Estimates from a network trained on simulations

crystal  space group  method  high-frequency polarizability α∞ [Å³ per formula unit]
Ca1 Mg1 Te2  P3m1  ML-r2SCAN  19.4